Estimated by a model fitted to DFT

Calculations on orthorhombic NiGe(001) on scheelite HfGeO₄(001) with estimated r2SCAN+rVV10 (remark: this method failed a lab check: work of separation) yield a work of separation (WoS) of 0.55 J/m².
Calculations on Zn(0001) in contact with Mo-ended Mo₂B(001) (CuAl2 structure) with estimated r2SCAN+rVV10 (remark: this method has passed no lab check, and failed one on pairs that react) yield an interfacial cleavage energy of 3.3 J/m².
Calculations on CuAu(101) in contact with B-ended VB₂(0001) (aluminium diboride structure) with estimated r2SCAN+rVV10 (remark: this method has passed no lab check, and failed one on pairs that react) yield an interfacial cleavage energy of 2.85 J/m².
With estimated r2SCAN+rVV10, we obtain for cubic AuZn(110) on orthorhombic Si₂N₂O(010) (remark: this method failed a lab check: work of separation) a work of separation (WoS) of 1.51 J/m².
With estimated r2SCAN+rVV10, we obtain for rhombohedral Zr₃O(0001) on cubic Ni₃Ge(111) a work of separation (WoS) of 4.41 J/m².
Calculations on CuZn(110) in contact with C-ended Ti₃AlC(111) (antiperovskite structure) with estimated r2SCAN+rVV10 (remark: this method has passed no lab check, and failed one on pairs that react) yield an interfacial cleavage energy of 3.05 J/m².
Calculations on cubic BaNbO₃(110) on orthorhombic AuSn₄(110) with estimated r2SCAN+rVV10 yield a work of separation (WoS) of 0.8 J/m².
Calculations on P-31c Ti6O(10-10) on P63/mmc V2GaC(0001) with estimated r2SCAN+rVV10 yield a work of separation (WoS) of 4.25 J/m².
With estimated r2SCAN+rVV10, we obtain for R-3m Sb(0001) on I4/mmm Hf3Te2(001) a work of separation (WoS) of 0.32 J/m².
With estimated r2SCAN+rVV10, we obtain for cubic SrHg(110) on trigonal BaZnO₂(101̄0) (remark: this method failed a lab check: work of separation) a work of separation (WoS) of 1.57 J/m².
With estimated r2SCAN+rVV10, we obtain for cementite-type Cr₃C(010) on orthorhombic InI(001) (remark: this method failed a lab check: work of separation) a work of separation (WoS) of 1.82 J/m².
With estimated r2SCAN+rVV10, we obtain for hexagonal V₂AlC(0001) on CsCl-type VTc(110) a work of separation (WoS) of 5.53 J/m².